# Predictions of a model fitted to DFT for known or invented materials (not simulated directly)

Formula, Space group, Theory, Effective mass (holes) [mₑ]
Fe2AsP3, P-6, ML-r2SCAN meta-GGA, 1.85
C₆H₂₄Ba₂N₂MgO₂₄, P1̄, ML-r2SCAN+U+rVV10, 20.3
FeVO(SeO₃)₂, P2₁/c, ML-r2SCAN+rVV10, 14.6
GeBr₂ (germanium(II) bromide), Fd3̄m, ML-r2SCAN meta-GGA, 1.73
SbTe₆Cl₃, R3̄c, ML-r2SCAN+rVV10, 0.76
K₂TiTeO₆, R3, ML-r2SCAN meta-GGA, 14.5
YCrWO₆, P3̄1c, ML-r2SCAN+U, 6.9
LiAcI₄, C2/m, ML-r2SCAN+rVV10, 1.33
YB₂O₄F, Pbca, ML-r2SCAN meta-GGA, 4.8
AuGeF₆, C2/m, ML-r2SCAN+rVV10, 16.0
LiNiF₅, Immm, ML-r2SCAN+U, 3.5
YGa₂B₂₈, P1, ML-r2SCAN meta-GGA, 1.59